Hf3ScV18Zn6C7 (P-62m, #189), neutral vanadium-site vacancy (v_{V}), vanadium-rich environment; ML-DFT-r2SCAN; formation energy E_f: 2.1 eV
Al2GeTe4 (Pnma, #62), neutral germanium-site vacancy (V_{Ge}), germanium-rich environment; ML-r²SCAN+rVV10; formation energy E_f: 0.2 eV
La2RhIn (Pnma, #62), neutral lanthanum-site vacancy (V_{La}), lanthanum-rich environment; ML-DFT-r2SCAN; formation energy E_f: 2.4 eV
La3Ir5 (Cmcm, #63), neutral iridium-site vacancy (V_{Ir}), iridium-rich environment; ML-DFT-r2SCAN; formation energy E_f: 0.8 eV
Mg6MnCd2Ni2HgS12 (P-1, #2), neutral magnesium-site vacancy (V_{Mg}), magnesium-rich environment; ML-DFT-r2SCAN; formation energy E_f: 4.4 eV
KBS4O14 (Cc, #9), neutral potassium-site vacancy (V_{K}), potassium-rich environment; ML-DFT-r2SCAN; formation energy E_f: 7.0 eV
Cu2InBSe4 (I-4, #82), neutral selenium-site vacancy (V_{Se}), selenium-rich environment; ML-DFT-r2SCAN; formation energy E_f: 2.2 eV
RbNbTeO6 (P312, #149), neutral oxygen-site vacancy (V_{O}), oxygen-rich environment; ML-DFT-r2SCAN; formation energy E_f: 2.1 eV